Machine-learning estimates, not calculations

- 4H-SiC, Ti occupying one C site with the Mg-on-Si substitution as its nearest neighbour: ML-estimated HSE06 binding energy (attraction positive) for Mg_Si(-1) + Ti_C(0) → Mg_Si–Ti_C(-1) 1.5 eV
- Hf0.5Zr0.5O2 in hafnia's polar orthorhombic form, with Hf and Zr in alternate (001) planes, Li on Zr's site next to interstitial Mn: ML-estimated HSE06 (remark: shallow levels aren't counted) transition level below conduction band (-2/-3) 1.17 eV
- HfO2 (Pca21), Lu substituting for Hf paired with interstitial Cr at nearest-neighbour distance: ML-estimated HSE06 (remark: shallow levels aren't counted) -2/-3 level relative to the VBM 5.5 eV
- wurtzite GaN, Mg on the Ga site next to substitutional Re on the Ga sublattice: estimated HSE06 binding energy with the Fermi level at mid-gap 1.02 eV
- 2H-AlN, W substituting for Al beside Hf substituting for Al: ML-HSE06 association energy for Hf_Al(+1) + W_Al(+2) → Hf_Al–W_Al(+3) -0.92 eV
- zinc-blende GaAs, Be at a Ga site next to Zr on the Ga site: ML-HSE06 binding energy when E_F lies at the conduction band's bottom 0.31 eV
- zinc-blende SiGe, nearest-neighbor pair of an extra, interstitial nickel atom and oxygen replacing a silicon atom, an ordered alloy: ML-estimated HSE06 reaction energy gain for O_Si(0) + Ni_i(0) → O_Si–Ni_i(0) 0.84 eV
- TaC, Ge on Ta moving with a neighbouring V_Ta, rock-salt: ML-r2SCAN migration barrier 4.33 eV
- TiO2 (P42/mnm), Cr migration by the interstitial mechanism, rutile, charge +1: estimated HSE06 energy barrier for diffusion (excluding formation) 0.83 eV
- diamond, interstitial Li and the As_C substitutional defect on neighbouring sites: ML-estimated HSE06 (remark: shallow levels aren't counted) energy of the +1/0 transition below the conduction band bottom 2.49 eV
- ZnO, interstitial B carrying total charge +1, wurtzite: estimated r2SCAN migration barrier 1.13 eV
- InGaZnO4 (P2/m), first-neighbour pair formed by one Lu atom in place of a host In atom and Ca occupying one In site, an ordered alloy: ML-HSE06 (remark: shallow levels aren't counted) energy of the 0/-1 transition below the conduction band bottom 2.46 eV